Values estimated by a neural network for known or invented materials (not first-principles results)

With ML-r2SCAN meta-GGA, we obtain for amorphous Fe63Hf12B14Co11 (remark: a learned potential made the glass; the modulus is about 15% above a fully relaxed glass's) a Young's modulus of 150 GPa. Calculations on amorphous Ba9Ni32Si13W46 with ML-r2SCAN meta-GGA (remark: a learned potential made the glass; the modulus is about 15% above a fully relaxed glass's) yield a Young's modulus of 113 GPa.